Machine-learning estimates, not calculations

According to ML-estimated HSE06 hybrid DFT, the Si-Cl pair (Siᵢ–Cl_C) in 4H-silicon carbide has a binding energy (positive if they attract) (Cl_C(+3) + Si_i(+2) → Cl_C–Si_i(+5)) of -3.29 eV.

According to ML-estimated HSE06 hybrid DFT, the W-B pair (W_Hf–B_Hf) in hafnium dioxide in Pca2₁, #29 has a binding energy (positive if they attract) (B_Hf(-2) + W_Hf(-4) → B_Hf–W_Hf(-6)) of -0.31 eV.

According to ML-predicted r2SCAN meta-GGA, C migration by the interstitial mechanism in Si in Fd-3m (diamond-cubic, charge -1) has a migration barrier of 0.47 eV.